Output of a DFT surrogate for materials that may not exist (not simulated directly).

## ordered Y₂Si₀.₅Sn₀.₅Sb₃Rh₄ in P1
ML-DFT-r2SCAN results
bulk modulus: 126 GPa

## orthorhombic FeB<sub>31</sub>N<sub>32</sub> in Imm2, No. 44
ML-DFT-r2SCAN results
bulk modulus: 179 GPa